Estimates from a network trained on simulations for materials that may not exist

Calculations on Ba$_2$RhZn (R3m) with ML-DFT-r2SCAN yield an absorption of a small sphere in water (700 to 1350 nm) of 9.0 μm²/μm³. Calculations on Y$_2$RuIr$_3$Ge$_4$ (P-4m2) with ML-DFT-r2SCAN yield an absorption of a small sphere in water (700 to 1350 nm) of 6.07 μm²/μm³.